Estimates for ideal, clean interfaces

C2/m CuAl (001) grown on P4/nmm SmSF (001) by ML-predicted r²SCAN+rVV10 (remark: this method failed a lab check: work of separation) → work of separation 1.32 J/m²
I4/mmm In (001) grown on Cmcm ScGe (010) by ML-predicted r²SCAN+rVV10 → work of separation 1.34 J/m²